RhF2Cl (C2/m); ML-r2SCAN+rVV10; mean electron effective mass: 2.35 m_e
Ni5Rh2O8 (P-1); ML-r2SCAN+U; mean electron effective mass: 2.10 m_e
triclinic C11H9AuCl3N (P-1); ML-r2SCAN+rVV10; mean electron effective mass: 3.5 m_e
orthorhombic AgBe2AlTe4 (Pmn21); ML-r2SCAN+rVV10; mean electron effective mass: 0.46 m_e
orthorhombic LiTlAgSb (Pnnm); ML-r2SCAN+rVV10; mean electron effective mass: 0.210 m_e
tetragonal Cs2PtH4 (P42/mnm); ML-DFT (r2SCAN); mean electron effective mass: 1.02 m_e
BaCaCdF6 (P-31c); ML-r2SCAN+U; mean electron effective mass: 0.65 m_e
cubic K2Sn2Se3 (P213); ML-HSE06 with spin-orbit coupling where it matters, over all directions; mean electron effective mass: 1.14 m_e